# Predictions of a model fitted to DFT (not calculations)

ML-r2SCAN+U predicts that Bi8Fe4Sc2Y4O27 (space group P-1) has an elastic constant C33 of 150 GPa.